melt-quenched amorphous Hf9Te91 by ML-r2SCAN+rVV10 (remark: a learned potential made the glass) -> E 20.6 GPa
stack with a mixed oxide of niobium (75%) and titanium (25%) between amorphous SiO2 and amorphous HfO2 by ML-r²SCAN (remark: a learned potential made the glass; this method failed a lab check; the HfO2 is largely crystalline) -> gate threshold voltage shift -0.199 V
ordered Zr3In0.5Ga0.5 (P4/mmm) by ML-r²SCAN -> modulus of rigidity 54 GPa
Dy4Li4Tl2Ga2Se5S3 (P1) by ML-DD-RSH-CAM with spin-orbit coupling (remark: 4f levels left out) -> estimated energy band gap 1.46 eV
BaAl2Te2Se2 (010) surface (Cccm), from the bulk band edges by ML-r2SCAN+rVV10 -> ionization potential (IP) 4.10 eV
Ge(SO3)2 (P21/c), Al-on-Ge substitution (Al_Ge) by ML-r2SCAN with HSE06 band edges (remark: further charges may be stable) -> acceptor level (0/-1) above Ev 2.13 eV
indium gallium zinc oxide (P4122) by ML-r2SCAN, quasi-harmonic to first order -> r²SCAN orientation-averaged coefficient of linear thermal expansion at 300 K 6.8 10⁻⁶/K
P42/nmc Zn3P2(001) on P63mc CdSe(10-10) by ML-r2SCAN+rVV10 (remark: this method failed a lab check) -> work of separation (WoS) 0.70 J/m²
Sr2CaPt4Sb3 (P-4m2) by ML-r²SCAN -> incompressibility 87 GPa
RaIr4S8 (010) surface (C2/m) by ML-r2SCAN+rVV10 -> ionization potential (IP) 4.69 eV
AlGaSb (18.75% Al)/In0.3125Al0.6875As0.25Sb0.75 interface, strained to GaSb (001) by ML-HSE06 with spin–orbit coupling (remark: this method failed a lab check) -> valence band offset ΔEv (positive if lower in In0.3125Al0.6875As0.25Sb0.75) 0.30 eV
hexagonal perovskite Ba3MgSb2O9, Pd-on-O substitution (Pd_O) by ML-HSE (remark: further charges may be stable) -> acceptor level (0/-1) above Ev 3.19 eV